rhombohedral Pd₃Cu₂O₈ (R-3m, #166) by ML-r2SCAN with spin–orbit coupling → valence spin splitting coefficient α 0.0000 eV Å
Ba4TiAs4 (P42/nmc) by ML-r2SCAN with spin–orbit coupling → valence spin splitting coefficient α 0.0000 eV Å
monoclinic YPd₂SbO₆ (C2/c, #15) by ML-r2SCAN with spin–orbit coupling → valence spin splitting coefficient α 0.0000 eV Å
triclinic Sn₃CeO₈ (P-1, #2) by ML-r2SCAN with spin–orbit coupling → valence spin splitting coefficient α 0.0000 eV Å
CsCd2AsTe (P4/mmm) by ML-r2SCAN with spin–orbit coupling → valence spin splitting coefficient α 0.0000 eV Å
monoclinic AlNOBr₃ (Cm, #8) by ML-r2SCAN with spin–orbit coupling → valence spin splitting coefficient α 0.1285 eV Å
triclinic C₁₂H₉Cl₂NO₂S (P-1, #2) by ML-r2SCAN with spin–orbit coupling → valence spin splitting coefficient α 0.0000 eV Å
monoclinic Ga₆Cd₂Se₂S₉ (Cc, #9) by ML-r2SCAN with spin–orbit coupling → valence spin splitting coefficient α 0.0915 eV Å
trigonal Co₂PbTl₃F₉ (P-3m1, #164) by ML-r2SCAN with spin–orbit coupling → valence spin splitting coefficient α 0.0000 eV Å
rhombohedral LiCs₂As₇ (R3m, #160) by ML-r2SCAN with spin–orbit coupling → valence spin splitting coefficient α 0.1189 eV Å
rhombohedral Zn₂TlCsCl₈ (R-3, #148) by ML-r2SCAN with spin–orbit coupling → valence spin splitting coefficient α 0.0000 eV Å
monoclinic Ge₃SeS₂ (P2₁/m, #11) by ML-r2SCAN with spin–orbit coupling → valence spin splitting coefficient α 0.0000 eV Å
tetragonal YbCaK₂Sb₂ (P4bm, #100) by ML-r2SCAN with spin–orbit coupling → valence spin splitting coefficient α 0.1694 eV Å
orthorhombic SnZn₂Al₄HfO₁₂ (Pmn2₁, #31) by ML-r2SCAN with spin–orbit coupling → valence spin splitting coefficient α 0.0708 eV Å
orthorhombic MgAg₂SiSe₂S₂ (Fmm2, #42) by ML-r2SCAN with spin–orbit coupling → valence spin splitting coefficient α 0.1085 eV Å
orthorhombic Li₄RbK₇Cs₄Br₁₆ (Cmce, #64) by ML-r2SCAN with spin–orbit coupling → valence spin splitting coefficient α 0.0000 eV Å